Estimated by a model fitted to DFT

Formula & Functional & Remark & W_sep [J/m^2] \\
\hline
Co2Si (101) [Pnma]/TiRu (111) [Pm-3m] & ML-predicted r2SCAN+rVV10 & - & 4.7 \\
RuO2 (110) with a Ta (110) overlayer & ML-predicted r2SCAN+rVV10 & this method has passed no lab check, and failed one on pairs that react & 4.8 \\
WN (10-10) [P-6m2]/Nb3B4 (001) [Immm] & ML-predicted r2SCAN+rVV10 & - & 3.7 \\
YPt2 (110) [Fd-3m]/ZrGe2 (010) [Cmcm] & ML-predicted r2SCAN+rVV10 & - & 3.2 \\
Ag (111) [Fm-3m]/Ca2Nb2O7 (110) [Fd-3m] & ML-predicted r2SCAN+rVV10 & this method failed a lab check: work of separation & 0.5 \\
Pm-3m YZn(110) on Pm-3m YMg(100) & ML-predicted r2SCAN+rVV10 & - & 2 \\
F-43m BP(100) on Pnma ThSe2(100) & ML-predicted r2SCAN+rVV10 & - & 1.7 \\
P6/mmm NdGa2(10-11) on Fm-3m Ir(111) & ML-predicted r2SCAN+rVV10 & - & 4 \\
InP (110) [F-43m]/Rb2Te (110) [Fm-3m] & ML-predicted r2SCAN+rVV10 & - & 0.5 \\
Pbcn FeAl3Si2(110) on Fm-3m Mg2Sn(111) & ML-predicted r2SCAN+rVV10 & this method failed a lab check: work of separation & 1.3 \\
Pm-3m ScPt3(100) on P63/mmc Tm(10-10) & ML-predicted r2SCAN+rVV10 & - & 4.7 \\
HfGeO4 (001) with a Na (110) overlayer & ML-predicted r2SCAN+rVV10 & this method failed a lab check: a work of adhesion's change between two substrates & 1.6 \\
KDyS2 (10-14) [R-3m]/RbTbS2 (10-14) [R-3m] & ML-predicted r2SCAN+rVV10 & - & 1 \\
Pm-3m PbTiO3(100) on P-3m1 CaMg2Bi2(0001) & ML-predicted r2SCAN+rVV10 & - & 1.3 \\
TaGe2 (10-11) [P6222]/TaSi2 (0001) [P6422] & ML-predicted r2SCAN+rVV10 & - & 3.1 \\
CdS (11-20) [P63mc]/Sr2SnS4 (100) [Ama2] & ML-predicted r2SCAN+rVV10 & - & 0.5 \\